NiRhPd<sub>6</sub> [P4/mmm] by ML-r2SCAN => shear modulus 66 GPa
amorphous SiO<sub>2</sub>/HfO<sub>2</sub> gate stack with 75% Ga–25% Yb oxide dipole layer by ML-r2SCAN (remark: a learned potential made the glass; this method failed a lab check; the HfO2 is largely crystalline) => threshold shift 0.040 V